Neural-network predictions (not first-principles results).

crystal  space group  system  functional  result
CaPr₂FeS₅  No. 140  (211) surface plane  ML-RPBE  energy of nitrogen adsorption with the revised Perdew–Burke–Ernzerhof (RPBE) functional 1.14 eV
La2Hf6NpN12  P-31m  neutral Hf vacancy, Hf-rich  ML-r²SCAN  E_form 9.61 eV